Within ML-RPBE, the Ba3Mn16O23 (0 1 0) surface (Cmmm) is found to have a hydrogen adsorption energy calculated with the RPBE functional of -0.5 eV.

Within ML-r²SCAN+rVV10 with HSE06 band edges, the ZnSe(100)/AlAs(110) heterojunction is found to have a valence band step from AlAs to ZnSe of -0.4 eV.

Within ML-HSE06 + spin-orbit coupling, In0.4375Al0.5625As/Cd0.5Mg0.5S0.4375Se0.5625 on GaAs(110) (remark: this method failed a lab check) is found to have a conduction band step from In0.4375Al0.5625As to Cd0.5Mg0.5S0.4375Se0.5625 of -0.3 eV.

Bi(0001)/ZrO2(210) (polar orthorhombic hafnia structure) was studied in ML-r²SCAN+rVV10 with HSE06 band edges, where its Ec − EF at the interface equals 2.2 eV.

Within ML-r²SCAN+rVV10, Tl3SbSe3 (P213) is found to have an electron effective mass m* of 0.7 m0.

Within ML-r²SCAN+rVV10 with HSE06 band edges, the CaCN2(11-20)/Sb2S3(100) heterojunction is found to have a valence band step from Sb2S3 to CaCN2 of -0.2 eV.

Within ML-r²SCAN+U, NiTiMoO6 (P21/c) is found to have a rigidity modulus of 76 GPa.

the Li2S(111)/WS2(0001) heterojunction was studied in ML-r²SCAN+rVV10 with HSE06 band edges, where its valence band step from WS2 to Li2S equals 0.1 eV.

a LaZn/InAs(001) Schottky junction was studied in ML-r²SCAN with HSE06 band edges (remark: this method failed a lab check), where its Ec − EF at the interface equals -0.7 eV.

Within ML-r2SCAN meta-GGA, ZnNiSi (P-62m) is found to have an estimated band gap Eg of 0.0 eV.

Within ML-r²SCAN and HSE06, CaCu3Ti4O12 (Im-3) is found to have an ε∞ of 5.9.

Within ML-r²SCAN+rVV10 with HSE06 band edges, Pb(001)/YOF(0001) (rhombohedral oxyfluoride structure) is found to have an Ec − EF at the interface of 2.9 eV.